A fitted model's guesses for known or invented materials (not simulated directly):

a-Sr–Si–Al–O (18.5 at.% Sr, 17.3 at.% Si, 4.4 at.% Al and 59.8 at.% O)
functional: an ML model of a learned potential
mass density (ρ): 3.50 g cm⁻³

amorphous Al35Mg31Ta21Si13 oxide
functional: an ML model of a learned potential
mass density (ρ): 4.28 g cm⁻³

a-Ga–La–Sc–O (26 at.% Ga, 9.2 at.% La, 4.8 at.% Sc and 60 at.% O)
functional: an ML model of a learned potential
mass density (ρ): 4.78 g cm⁻³

a-GaSe (atomic ratio Ga:Se = 27:73)
functional: an ML model of a learned potential
mass density (ρ): 4.43 g cm⁻³

a-Si–La–Mg–O (27.2 at.% Si, 5.9 at.% La, 1.7 at.% Mg and 65.1 at.% O)
functional: an ML model of a learned potential
mass density (ρ): 2.95 g cm⁻³

a-BiAlTe (atomic ratio Bi:Al:Te = 35:17:48)
functional: an ML model of a learned potential
mass density (ρ): 5.46 g cm⁻³

amorphous Ge26Si12Se62
functional: an ML model of a learned potential
mass density (ρ): 3.91 g cm⁻³

a-GeTeSe (atomic ratio Ge:Te:Se = 24:11:65)
functional: an ML model of a learned potential
mass density (ρ): 4.13 g cm⁻³

amorphous Ge29Si14Ga18S39
functional: an ML model of a learned potential
mass density (ρ): 3.46 g cm⁻³

amorphous As21Ga14Si5Se60
functional: an ML model of a learned potential
mass density (ρ): 4.23 g cm⁻³

amorphous Ge57As23S20
functional: an ML model of a learned potential
mass density (ρ): 4.44 g cm⁻³

amorphous Si40Y33Sr15Ti12 oxide
functional: an ML model of a learned potential
mass density (ρ): 3.84 g cm⁻³

a-GaGeTe (atomic ratio Ga:Ge:Te = 19:34:47)
functional: an ML model of a learned potential
mass density (ρ): 5.19 g cm⁻³

a-La–Si–Al–O (18.7 at.% La, 13.1 at.% Si, 5.6 at.% Al and 62.6 at.% O)
functional: an ML model of a learned potential
mass density (ρ): 4.65 g cm⁻³

a-Ge–Al–O–N (29.4 at.% Ge, 6.4 at.% Al, 55.9 at.% O and 8.3 at.% N)
functional: an ML model of a learned potential
mass density (ρ): 3.44 g cm⁻³

amorphous Si70Y18La8Ti4 oxynitride with 5% N
functional: an ML model of a learned potential
mass density (ρ): 3.18 g cm⁻³

amorphous As81Mg14Ti5 oxynitride with 7% N
functional: an ML model of a learned potential
mass density (ρ): 3.67 g cm⁻³

a-GeAsSeS (atomic ratio Ge:As:Se:S = 22:10:18:50)
functional: an ML model of a learned potential
mass density (ρ): 2.91 g cm⁻³

amorphous Al63La24Ta8Si5 oxide
functional: an ML model of a learned potential
mass density (ρ): 4.44 g cm⁻³

a-GeSbTeSe (atomic ratio Ge:Sb:Te:Se = 7:7:75:11)
functional: an ML model of a learned potential
mass density (ρ): 5.59 g cm⁻³

a-GeSbSe (atomic ratio Ge:Sb:Se = 14:22:64)
functional: an ML model of a learned potential
mass density (ρ): 4.64 g cm⁻³

a-Mg–Si–Al–Ti–O–N (24.6 at.% Mg, 8.8 at.% Si, 7.9 at.% Al, 2.6 at.% Ti, 49.3 at.% O and 6.7 at.% N)
functional: an ML model of a learned potential
mass density (ρ): 2.91 g cm⁻³

amorphous As52La48 oxynitride with 35% N
functional: an ML model of a learned potential
mass density (ρ): 5.35 g cm⁻³

a-AsSbTeSe (atomic ratio As:Sb:Te:Se = 7:11:77:5)
functional: an ML model of a learned potential
mass density (ρ): 5.84 g cm⁻³

a-Al–La–Ga–Ta–O (15.6 at.% Al, 11.4 at.% La, 6.1 at.% Ga, 4.9 at.% Ta and 62 at.% O)
functional: an ML model of a learned potential
mass density (ρ): 5.17 g cm⁻³

a-Si–La–Mg–O–N (31.3 at.% Si, 3.7 at.% La, 2.2 at.% Mg, 47.7 at.% O and 15.1 at.% N)
functional: an ML model of a learned potential
mass density (ρ): 2.97 g cm⁻³

a-Ta–Si–O–N (16.9 at.% Ta, 15 at.% Si, 59.9 at.% O and 8.2 at.% N)
functional: an ML model of a learned potential
mass density (ρ): 4.91 g cm⁻³

a-Si–Y–Al–O (22.1 at.% Si, 8.9 at.% Y, 4.6 at.% Al and 64.4 at.% O)
functional: an ML model of a learned potential
mass density (ρ): 3.03 g cm⁻³

amorphous As31Te69
functional: an ML model of a learned potential
mass density (ρ): 5.56 g cm⁻³

a-Si–Sc–La–O (22.1 at.% Si, 10.3 at.% Sc, 3.2 at.% La and 64.4 at.% O)
functional: an ML model of a learned potential
mass density (ρ): 3.02 g cm⁻³

a-GeAsSbTeSe (atomic ratio Ge:As:Sb:Te:Se = 5:22:8:57:8)
functional: an ML model of a learned potential
mass density (ρ): 5.42 g cm⁻³

a-Y–Al–Si–Ti–O (18.8 at.% Y, 11.9 at.% Al, 6.2 at.% Si, 1.5 at.% Ti and 61.5 at.% O)
functional: an ML model of a learned potential
mass density (ρ): 4.08 g cm⁻³